Calculated results with some random noise added

* o-hafnium(IV) oxide (Pca21), vacancy–Sr complex (VO–SrHf): approximate DFT-HSE06 binding energy (positive if they attract) (Sr_Hf(-2) + v_O(-2) → Sr_Hf–v_O(-4)) -0.42 eV
* m-zirconium(IV) oxide, H–Ta complex (H_i–Ta_Zr): approximate DFT-HSE06 binding energy (positive if they attract) (Ta_Zr(+1) + H_i(+1) → Ta_Zr–H_i(+2)) 0.48 eV
* 4H-SiC (P63mc), Ge on Si's site next to interstitial O: approximate DFT-HSE06 binding energy (positive if they attract) (Ge_Si(0) + O_i(0) → Ge_Si–O_i(0)) 0.07 eV
* corundum (aluminum(III) oxide), Y–Mg complex (YAl–MgAl): approximate DFT-HSE06 binding energy (positive if they attract) (between neutral defects) 0.79 eV